Output of a DFT surrogate for materials that may not exist:

| Crystal | Space group | Functional | Estimated band-gap energy [eV] |
|---|---|---|---|
| trigonal ordered Sr0.5Ca0.5AgSb | P-3m1, no. 164 | ML-hybrid DFT (HSE06) | 0.27 |
| monoclinic Sr8NiB4O16 | Cm, no. 8 | ML-GW (G0W0@r²SCAN) | 2.49 |
| Mg3Cu6Si3As2Se15 | P-421m | ML-hybrid DFT (HSE06) | 1.31 |
| tetragonal KCu2As | I4_1/amd, no. 141 | ML-hybrid DFT (HSE06) | 1.36 |
| monoclinic ZnBeSbN3 | Cc, no. 9 | ML-hybrid DFT (HSE06) | 2.70 |
| SrY2S3 | P4/nmm | ML-hybrid DFT (HSE06) | 0.00 |
| rhombohedral SrCr3CoO8 | R-3m, no. 166 | ML-hybrid DFT (HSE06) | 0.53 |
| rhombohedral BeVGa4O8 | R-3m, no. 166 | ML-hybrid DFT (HSE06) | 1.16 |